Estimated by a model fitted to DFT

Crystal & Functional & Interfacial work of separation [J/m^2] \\
\hline
hexagonal MgB$_2$ (10$\bar{1}$1) with a cubic RuAl (100) overlayer & ML-r²SCAN+rVV10 & 5.02 \\
monoclinic TaAs$_2$ (10$\bar{1}$) with a face-centered cubic Al (110) overlayer & ML-r²SCAN+rVV10 & 1.46 \\
orthorhombic AlO$_2$H (100) with a cubic GeTe (100) overlayer & ML-r²SCAN+rVV10 & 0.32 \\
zinc-blende AgI (110) with a cubic Ca$_3$SnO (110) overlayer & ML-r²SCAN+rVV10 & 1.57 \\